ML-r2SCAN+U+rVV10 predicts that Fe2TeRh2WO12 (P2_1/m, no. 11) has a lead of parallel spins over the best other order of -29 meV per magnetic atom. ML-r2SCAN with spin–orbit coupling gives SrSi2B2O8 (P-1) a conduction spin splitting of 0 meV.